Surrogate-model predictions for materials that may not exist (not calculations)

We ran ML-r2SCAN+rVV10 with HSE06 band edges on the RbLaO2 (0001) (R-3m)/Nd2O2Se (01-11) (P-3m1) interface (remark: 4f levels left out) and found that its valence band lineup (film measured from the substrate) is 2.19 eV.
We ran ML-r2SCAN+rVV10 with HSE06 band edges on R-3m KNdTe2(10-11) on F-43m BAs(110) (remark: 4f levels left out) and found that its valence band lineup (film measured from the substrate) is -0.27 eV.
When I-42m Ag2BaGeS4(100) on P-6m2 InSe(0001) is calculated with ML-r2SCAN+rVV10 with HSE06 band edges, the valence band lineup (film measured from the substrate) is 0.33 eV.
We ran ML-r2SCAN+rVV10 with HSE06 band edges on the HfSiO4 (110) (I41/amd)/Ag2MoO4 (110) (Fd-3m) interface and found that its valence band lineup (film measured from the substrate) is -1.64 eV.
We ran ML-r2SCAN+rVV10 with HSE06 band edges on the SrBi2O4 (100) (C2/m)/Ge3N4 (10-10) (P31c) interface and found that its valence band lineup (film measured from the substrate) is -0.69 eV.
When the MnO2 (110) (P42/mnm)/MgF2 (110) (P42/mnm) interface, coincidence cell 3 is calculated with ML-r2SCAN+rVV10 with HSE06 band edges, the valence band lineup (film measured from the substrate) is 3.02 eV.
When the La2O2S (0001) (P-3m1)/SrF2 (111) (Fm-3m) interface is calculated with ML-r2SCAN+rVV10 with HSE06 band edges, the valence band lineup (film measured from the substrate) is 3.83 eV.
When the Li3TaO4 (001) (C2/c)/CdTe (110) (F-43m) interface is calculated with ML-r2SCAN+rVV10 with HSE06 band edges, the valence band lineup (film measured from the substrate) is -2.67 eV.
When the MgTi2O5 (001) (Cmcm)/PrOCl (001) (P4/nmm) interface is calculated with ML-r2SCAN+rVV10 with HSE06 band edges (remark: 4f levels left out), the valence band lineup (film measured from the substrate) is 0.88 eV.
When the Ge4As2Te7 (0001) (R-3m)/CuI (110) (F-43m) interface is calculated with ML-r2SCAN+rVV10 with HSE06 band edges, the valence band lineup (film measured from the substrate) is 0.58 eV.
We ran ML-r2SCAN+rVV10 with HSE06 band edges on the ScAlN2 (010) (Pmc21) [wurtzite (10-10)]/CsAuCl3 (001) (I4/mmm) interface and found that its valence band lineup (film measured from the substrate) is 0.08 eV.
When R-3m KYS2(10-14) on F-43m InP(100) is calculated with ML-r2SCAN+rVV10 with HSE06 band edges, the valence band lineup (film measured from the substrate) is -1.41 eV.
We ran ML-r2SCAN+rVV10 with HSE06 band edges on the BaSrTi2O6 (100) (I4mm) [perovskite (110)]/BaTiO3 (100) (Amm2) interface, coincidence cell 4 and found that its valence band lineup (film measured from the substrate) is 0.15 eV.
When Pmc21 AlInN2(010) [wurtzite (10-10)] on P21/m TiS3(001) is calculated with ML-r2SCAN+rVV10 with HSE06 band edges, the valence band lineup (film measured from the substrate) is -0.20 eV.
When the NaF (100) (Fm-3m)/Ba2Bi2O5 (100) (P21/c) interface is calculated with ML-r2SCAN+rVV10 with HSE06 band edges, the valence band lineup (film measured from the substrate) is -3.46 eV.
We ran ML-r2SCAN+rVV10 with HSE06 band edges on Pmn21 Cu2HgSiS4(110) on Cmcm SnSe(010) and found that its valence band lineup (film measured from the substrate) is -0.83 eV.
We ran ML-r2SCAN+rVV10 with HSE06 band edges on the Si3Ge (112) (P-4m2) [diamond structure (110)]/KO (110) (Cmce) interface, coincidence cell 2 and found that its valence band lineup (film measured from the substrate) is 2.05 eV.
We ran ML-r2SCAN+rVV10 with HSE06 band edges on the Si3Ge (112) (P-4m2) [diamond structure (110)]/BAs (110) (F-43m) interface and found that its valence band lineup (film measured from the substrate) is -0.01 eV.
We ran ML-r2SCAN+rVV10 with HSE06 band edges on R-3m CuInO2(11-20) on I-42d CuGaS2(101) and found that its valence band lineup (film measured from the substrate) is -0.33 eV.
We ran ML-r2SCAN+rVV10 with HSE06 band edges on Pm-3m Ca3PN(110) on F-43m ZnSe(110) and found that its valence band lineup (film measured from the substrate) is 1.75 eV.
We ran ML-r2SCAN+rVV10 with HSE06 band edges on Pm-3m Ca3BiN(110) on R3c BiAlO3(11-20) and found that its valence band lineup (film measured from the substrate) is 3.39 eV.
When Fm-3m CaSe(100) on Cmcm Sr3Sn2O7(100) is calculated with ML-r2SCAN+rVV10 with HSE06 band edges, the valence band lineup (film measured from the substrate) is 2.23 eV.
When the Ba2TiO4 (001) (P21/c)/CuSbS2 (001) (Pnma) interface is calculated with ML-r2SCAN+rVV10 with HSE06 band edges, the valence band lineup (film measured from the substrate) is -1.28 eV.
When I4/mmm Ba4Sb2O(101) on R-3m TlBiTe2(0001) is calculated with ML-r2SCAN+rVV10 with HSE06 band edges, the valence band lineup (film measured from the substrate) is 0.39 eV.